formula & space group & functional & electron effective mass [m0] \\
\hline
Sr$_{4}$NiO$_{5}$ & I4 & ML-HSE06 with spin-orbit coupling where it matters, over all directions & 5 \\
SrTa$_{2}$N$_{4}$ & Cmcm & ML-r²SCAN & 0.5 \\
InTiTaO$_{6}$ & P$\bar{3}$1c & ML-r²SCAN & 1.3 \\
Ge2SeO3 & Cm & ML-r²SCAN+rVV10 & 0.4 \\
Rb$_{2}$CaMgBr$_{6}$ & R$\bar{3}$ & ML-r²SCAN+U+rVV10 & 0.3 \\
CaBe2Ga2I12 & I4/m & ML-r²SCAN+rVV10 & 1.1 \\
Cs$_{2}$KAu$_{3}$As$_{2}$ & R$\bar{3}$m & ML-r²SCAN+rVV10 & 0.3 \\
KMnF4·H2N & C2/c & ML-r²SCAN+U & 2.0 \\
LaBi3Si3O12 & Pc & ML-r²SCAN & 1.5 \\
Ba$_{7}$Na$_{2}$Al$_{2}$Ge$_{4}$Te$_{9}$ & C2/m & ML-r²SCAN & 0.7 \\
Na$_{2}$InFeSeSO$_{8}$ & C2/m & ML-r²SCAN+U & 18 \\
Rb4Mg4PaAg2F19 & I4/mmm & ML-r²SCAN & 33 \\
C$_{10}$H$_{16}$N$_{2}$O$_{4}$ & P2$_{1}$/c & ML-r²SCAN+rVV10 & 6 \\
C$_{14}$H$_{19}$N$_{7}$ & P$\bar{1}$ & ML-r²SCAN+rVV10 & 7 \\
Ba3ErRu2O9 & P63/mmc & ML-r²SCAN & 7 \\
NaSmCdAg$_{2}$Se$_{4}$ & C2/m & ML-r²SCAN+rVV10 & 0.25 \\
MgBeO$_{2}$ & Pca2$_{1}$ & ML-r²SCAN & 0.5 \\
Cs2Ag2GeF10 & P-3m1 & ML-r²SCAN & 3 \\
C$_{10}$H$_{8}$TiO$_{6}$ & C2/c & ML-r²SCAN+rVV10 & 8 \\
Fr$_{2}$YCuBr$_{6}$ & Fm$\bar{3}$m & ML-r²SCAN+rVV10 & 0.6 \\
CsNaCdF6 & P312 & ML-r²SCAN & 18 \\
In(SeO$_{3}$)Br & P2$_{1}$/c & ML-r²SCAN+rVV10 & 1.1 \\
Pu4ScInF16 & C2/m & ML-r²SCAN+U & 36 \\
Ta$_{3}$BO$_{6}$ & Pnma & ML-r²SCAN+U & 2.3 \\
ScPaTe4 & C2/m & ML-r²SCAN+rVV10 & 6 \\
Ba$_{7}$SrZr$_{8}$O$_{24}$ & I4mm & ML-r²SCAN & 0.6 \\
P$_{3}$O$_{2}$F$_{5}$ & P2/c & ML-r²SCAN+rVV10 & 2.1 \\
CrSi$_{4}$O$_{11}$ & Pmc2$_{1}$ & ML-r²SCAN+U & 21 \\
C26H36MnBr2O14 & Cm & ML-r²SCAN+rVV10 & 10 \\
ZnH(OH) & P3m1 & ML-r²SCAN+rVV10 & 0.5 \\
Sr$_{4}$N$_{2}$BrF & P3 & ML-r²SCAN & 0.4 \\
Mg$_{3}$Cr$_{2}$S$_{6}$ & P$\bar{3}$1c & ML-r²SCAN & 2.3 \\